Machine-learning estimates for real and hypothetical materials (not calculations)

| Formula | Symmetry | Theory | Conduction-band effective mass [m₀] |
|---|---|---|---|
| triclinic C$_{8}$H$_{20}$Pb$_{2}$O$_{2}$ | P-1 | ML-r²SCAN+rVV10 | 1.15 |
| K4CeBi2AsS8 | Pmma | ML-r²SCAN+rVV10 | 0.90 |
| Rb2NaSbCl6 | Fm-3m | ML-r²SCAN+U+rVV10 | 0.68 |
| monoclinic InGe$_{2}$F$_{8}$ | C2/m | ML-r²SCAN+rVV10 | 1.81 |
| monoclinic GaTiF$_{5}$ | C2/c | ML-DFT (r2SCAN) | 9.3 |
| orthorhombic Y$_{2}$InO$_{4}$Br | Cmcm | ML-DFT (r2SCAN) | 0.44 |
| monoclinic SmGaTe$_{2}$ | P2$_{1}$/m | ML-r²SCAN+rVV10 | 0.36 |
| orthorhombic La$_{2}$FeTaO$_{7}$ | Imma | ML-DFT (r2SCAN) | 6.5 |
| monoclinic Ac$_{3}$YN$_{4}$ | P2/c | ML-DFT (r2SCAN) | 0.28 |
| Cs4Ba2ZnGa2Sb6 | P-1 | ML-r²SCAN+rVV10 | 1.06 |
| monoclinic InVF$_{3}$ | C2/m | ML-r²SCAN+U | 0.69 |
| trigonal Hf(CO$_{3}$)$_{2}$ | P-3 | ML-r²SCAN+rVV10 | 1.12 |